Values estimated by a neural network for real and hypothetical materials (not simulated directly)

We ran ML-r2SCAN meta-GGA on BaHfP2 [I-42d] and found that its directionally averaged lattice thermal conductivity κl at 300 K for a monoisotopic composition (Peierls–Boltzmann equation, r2SCAN) is 2.28 W/(m K).
We ran ML-r²SCAN+rVV10 on Ba6Ga3Ge3AsP2 [P21/m] (T = 300 K) and found that its lattice contribution to thermal conductivity in the isotopically pure limit is 1.24 W/(m K).
When B2CO [Pna21] (at 300 K) is calculated with ML-r2SCAN meta-GGA, the lattice contribution to thermal conductivity in the isotopically pure limit is 130 W/(m K).
We ran ML-r2SCAN meta-GGA on Be3SiAs2Te2 [P-4m2] (temperature: 300) and found that its directionally averaged lattice thermal conductivity κl at 300 K for a monoisotopic composition (Peierls–Boltzmann equation, r2SCAN) is 83 W/(m K).
We ran ML-r²SCAN+rVV10 on Mg4NiTe4 [P-43m] (T = 300 K) and found that its lattice contribution to thermal conductivity in the isotopically pure limit is 6.2 W/(m K).
We ran ML-r2SCAN meta-GGA on Sc2FeBiO6 [P21/m] (at 300 K) and found that its lattice contribution to thermal conductivity in the isotopically pure limit is 4.2 W/(m K).
When K4Rb2VCuHg2Te8 [Fddd] (temperature: 300) is calculated with ML-r²SCAN+rVV10, the directionally averaged lattice thermal conductivity κl at 300 K for a monoisotopic composition (Peierls–Boltzmann equation, r2SCAN) is 0.257 W/(m K).
We ran ML-r²SCAN+rVV10 on Fr4Li3Ag9S8 [P1] (temperature: 300) and found that its directionally averaged lattice thermal conductivity κl at 300 K for a monoisotopic composition (Peierls–Boltzmann equation, r2SCAN) is 0.33 W/(m K).